Estimates from a network trained on simulations (not simulated directly).

We ran ML-r2SCAN on a learned potential's paths on migration of the Nb vacancy in GdN4NbSi [No. 33] (ion charge: 2, path: the easiest) and found that its migration energy barrier is 2.53 eV. We ran ML-r2SCAN on the a-Al2O3/Ru3Tl interface, with 4.5 O/nm² at the interface (remark: a learned potential made the glass) and found that its unrelaxed W_sep is 1.73 J/m^2. When non-crystalline HfNbLaOxNy (Hf:Nb:La = 74:21:5, O:N = 85:15) is calculated with ML-r2SCAN+rVV10 (remark: a learned potential made the glass), the Young's modulus E is 141 GPa. We ran ML-r2SCAN on TaAs7O20 [Pbcn] and found that its predicted E_g is 2.31 eV.